Within ML-DD-RSH-CAM with spin-orbit coupling, triclinic Rb3VTeS3 in P1, #1 is found to have an estimated energy gap of 2.97 eV.
orthorhombic Y2Ru5Si4 in Fmmm, #69 was studied in ML-HSE06, where its estimated energy gap equals 0.00 eV.
Within ML-HSE06, cubic HfTe3O8 in Ia-3, #206 is found to have an estimated energy gap of 4.95 eV.
Within ML-HSE06, orthorhombic LiAl3Ga3Si in Cmc21, #36 is found to have an estimated energy gap of 0.00 eV.
cubic Na10LuSi12 in I-43m, #217 was studied in ML-HSE06, where its estimated energy gap equals 1.15 eV.
Within ML-HSE06, monoclinic C8H8CuN2O6 in P21/c, #14 is found to have an estimated energy gap of 3.83 eV.
Within ML-HSE06, HfZr2NiAg3As4 in Pm is found to have an estimated energy gap of 0.00 eV.
tetragonal Na2HgCl4 in I-42m, #121 was studied in ML-HSE06, where its estimated energy gap equals 4.20 eV.
tetragonal P2H9C4N2Cl in I-4m2, #119 was studied in ML-HSE06, where its estimated energy gap equals 5.10 eV.
Within ML-HSE06, orthorhombic ordered CsIn0.75Al0.25S2 in Pnma, #62 is found to have an estimated energy gap of 3.49 eV.
Within ML-HSE06, monoclinic ordered MgSn0.5Si0.5O2 in Pc, #7 is found to have an estimated energy gap of 1.85 eV.
hexagonal Be3ZnPo3S in P63mc, #186 was studied in ML-HSE06, where its estimated energy gap equals 1.87 eV.
orthorhombic MnRuGa6 in Cmmm, #65 was studied in ML-HSE06, where its estimated energy gap equals 0.00 eV.
orthorhombic ordered MgTe0.75S0.25 in Pmn21, #31 was studied in ML-HSE06, where its estimated energy gap equals 3.38 eV.
Within ML-HSE06, NaLiSbIrS4 in P63/mmc is found to have an estimated energy gap of 1.81 eV.
Y2ZnPdS6 in P21/c was studied in ML-HSE06, where its estimated energy gap equals 1.26 eV.